Neural-network predictions (not calculations)

With ML-r2SCAN, we obtain for ScCu$_{3}$S$_{2}$Br$_{4}$ (space group P3m1) an E$_{form}$ of -0.89 eV atom⁻¹.